Surrogate-model predictions

Calculations on a carbon–chromium defect pair (C$_{i}$–Cr$_{Si}$) in c-Si with surrogate DFT-HSE06 yield an E$_{b}$ (Cr$_{Si}$[+] + C$_{i}$[0] -> (Cr$_{Si}$-C$_{i}$)[+], positive if bound) of 1.15 eV.

With ML-DFT-HSE06, we obtain for a beryllium–germanium defect pair (Be$_{i}$–Ge$_{In}$) in cubic In$_{2}$O$_{3}$ an E$_{b}$ (Ge$_{In}$[+] + Be$_{i}$[2+] + 2 e⁻ -> (Ge$_{In}$-Be$_{i}$)[+], positive if bound) of -0.17 eV.